Approximate values: calculated results with some random noise added.

System: phosphorus occupying Ge or Si lattice sites at the interface of Si0.5Ge0.5 on (111)-oriented silicon (sheet concentration of 0.65×10¹⁴ atoms/cm²) (remark: the alloy is an ordered stand-in); functional: approximate r²SCAN; interfacial segregation energy (Si bulk reference): about 0.1 eV.
Note on Zn in place of Ge or Si at the interface of Si0.5Ge0.5 on Ge(001) (0.78×10¹⁴ per cm²) (remark: the alloy is an ordered stand-in): segregation energy from bulk Si0.5Ge0.5 with approximate r²SCAN is -0.34 eV.
The entry for Pb in place of Ge or Si at the interface of Si0.5Ge0.5 on Ge(001) (1.55×10¹⁴ per cm²) (remark: the alloy is an ordered stand-in) records the approximate r²SCAN interfacial segregation energy (Ge bulk reference) as 0.00 eV.
This section concerns the Si0.75Ge0.25/Si(001) heterojunction with Br incorporated interstitially at the interface (sheet concentration of 0.84×10¹⁴ atoms/cm²) (remark: the alloy is an ordered stand-in), whose segregation energy from bulk Si0.75Ge0.25 in approximate r²SCAN is -0.01 eV.
The approximate r²SCAN functional places the segregation energy from bulk In0.5Al0.5As for interfacial As-site P in the In0.5Al0.5As/In0.5Ga0.5As(001) heterostructure (sheet concentration of 1.44×10¹⁴ atoms/cm²) at 0.01 eV.
The approximate r²SCAN segregation energy from bulk GaN for Ga- or In-site Al at the In0.25Ga0.75N-on-GaN(0001) interface (sheet concentration of 2.85×10¹⁴ atoms/cm²) is -0.04 eV.
In this work, the segregation energy from bulk GaSb for interfacial Ga-site B in the InAs/GaSb(001) heterostructure (sheet concentration of 0.66×10¹⁴ atoms/cm²) at the approximate r²SCAN level is 0.01 eV.
Based on approximate r²SCAN, the segregation energy from bulk AlN for Al- or Ga-site In at the AlN-on-GaN(0001) interface (sheet concentration of 0.71×10¹⁴ atoms/cm²) is estimated at about -0.05 eV.
For a system consisting of Ga- or In-site Ge at the In0.25Ga0.75As-on-GaAs(001) interface (sheet concentration of 1.56×10¹⁴ atoms/cm²), the approximate r²SCAN segregation energy from bulk GaAs is about -0.05 eV.
Checked the approximate r²SCAN interfacial segregation energy (Ge bulk reference) for Bi in place of Ge or Si at the interface of Ge on Si(111) (1.95×10¹⁴ per cm²) and got about -0.23 eV.
